Rough figures, taken from calculations and perturbed at random

| formula | symmetry | case | method | remark | result |
|---|---|---|---|---|---|
| monoclinic hafnium dioxide | P21/c | Nb substituting for Hf complexed with Si substituting for Hf (NbHf–SiHf) | approximate HSE06 hybrid DFT | - | pair binding energy (positive means attraction) for Nb(Hf)⁺¹ + Si(Hf)⁺¹ -> (Nb(Hf)-Si(Hf))⁺² 0.32 eV |
| HZO | Pc | Ga substituting for Hf complexed with Ti substituting for Hf (GaHf–TiHf), ordered mixed crystal | approximate HSE06 hybrid DFT | the host may rearrange around Ga_Hf–Ti_Hf(+2); the host may rearrange around Ga_Hf(+1) | pair binding energy (positive means attraction) for Ga(Hf)⁺¹ + Ti(Hf)⁺¹ -> (Ga(Hf)-Ti(Hf))⁺² -0.1 eV |